## Au(001)/LaInO3(100) interface
ML-r²SCAN+rVV10 results
remark: this method failed a lab check
work of separation: 1.07 J/m²

## ZnWO3F2 in Cmcm, Al on Zn's site
ML-r²SCAN with HSE06 band edges results
remark: further charges may be stable
transition level above valence band (+1/0): 4.45 eV

## ZrFe4Sn in F-43m, (311) surface
ML-r2SCAN meta-GGA results
surface energy: 1.90 J/m²

## CuRh2Se4 in Fd-3m, (100) surface
ML-r2SCAN meta-GGA results
surface energy: 0.73 J/m²

## a-La0.74Nb0.26O1.76
ML-r²SCAN+rVV10 results
remark: a learned potential made the glass
formation energy: -3.53 eV/atom

## La3Zn3Al8 in Immm, #71
ML-r2SCAN meta-GGA results
estimated band gap: 0.00 eV

## Fe2HgTe2F2 in Ima2, #46
ML-HSE06 hybrid DFT results
estimated band gap: 1.02 eV

## SrYSn2O5 in Immm, neutral Sr vacancy, Sr-rich
ML-r²SCAN+U results
formation energy: 4.16 eV

## BaLaAsTeS2 in Cmcm, #63
ML-r²SCAN+rVV10 results
hole mass: 0.66 m_e

## Ta3N4 in I-4m2
ML-r2SCAN meta-GGA results
mean linear thermal expansion at 300 K: 5.9 ppm/K

## LaYAg2O4 in P-3m1
ML-HSE06 hybrid DFT results
electronic permittivity: 4.09

## LaZn5(0001)/Ba2SnO4(001) stack
ML-r²SCAN+rVV10 with HSE06 band edges results
remark: this method failed a lab check
electron barrier: 0.82 eV

## Y2C/GaN(000-1) interface
ML-r²SCAN with HSE06 band edges results
remark: this method failed a lab check
electron barrier: 0.37 eV

## crystalline RuZrC2 on a-ZrO2
ML-r2SCAN meta-GGA results
remark: a learned potential made the glass; this method failed a lab check
effective work function: 4.13 eV

## Mn2V6CuP6O29 in P1, #1
ML-HSE06 hybrid DFT results
estimated band gap: 1.66 eV

## SbSI in Pnma, (102) surface
ML-r²SCAN+D4 results
surface energy: 0.17 J/m²

## amorphous Si61Y16Te12Al11 oxynitride with 20% N
ML-r²SCAN+rVV10 results
remark: a learned potential made the glass
Young's modulus: 97 GPa

## In in the Ag matrix (T = 500 K)
ML-r2SCAN meta-GGA results
free energy of segregation to grain boundaries: -0.13 eV

## InxAl1−xAs (x = 0.125)/In0.0625Al0.5Ga0.4375As interface, pseudomorphic on In0.3125Al0.25Ga0.4375As(110)
ML-HSE06+SOC results
remark: this method failed a lab check
electron barrier from the first layer into the second: -0.13 eV

## amorphous Si83Sr17 oxide
ML-r2SCAN meta-GGA results
remark: a learned potential made the glass
static dielectric constant: 5.57

## InAs/InxAl1−xSb (x = 0.125) interface, pseudomorphic on InP(001)
ML-HSE06+SOC results
remark: this method failed a lab check
hole barrier from the first layer into the second: -0.42 eV

## C8H6N2O4 in C2221, #20
ML-r²SCAN+rVV10 results
formation energy: -0.23 eV per atom

## Ba4CoTaO8 in Cmmm, #65
ML-r²SCAN+U results
electron effective mass: 3.7 electron masses

## YCdScTe4 in Imma, #74
ML-HSE06 hybrid DFT results
electronic permittivity: 8.0

## P-3m1 MgBr2(0001) on Pbcn CaNb2O6(110)
ML-r²SCAN+rVV10 results
remark: this method failed a lab check
work of separation: 0.23 J/m²

## Fm-3m BaF2(110) on Fd-3m Si(100), fit 2
ML-r²SCAN+rVV10 with HSE06 band edges results
valence offset (film less substrate): -5.51 eV

## Co2Re7SiO18 in P1, #1
ML-r²SCAN+U results
shear modulus: 81 GPa

## YInO3/SrZrO3 interface, pseudomorphic on LaScO3(001)
an ML model of a dielectric-dependent hybrid+SOC results
remark: this method failed a lab check
hole barrier from the first layer into the second: 0.71 eV

## RbYS2(10-11)/Ca3BiN(100) heterostructure
ML-r²SCAN+rVV10 with HSE06 band edges results
valence offset (film less substrate): -3.20 eV

## Nb3Sn/ZnS(110) interface
ML-r2SCAN meta-GGA results
interface energy: 0.62 J/m²

## PdPt2Te3 in P63/mmc, #194, neutral Te-site vacancy, Te-rich
ML-r2SCAN meta-GGA results
formation energy: 1.87 eV

## amorphous Zr47Al27Ta26 oxide
ML-r²SCAN with HSE06's shift results
remark: a learned potential made the glass; this method failed a lab check
estimated Tauc gap: 4.96 eV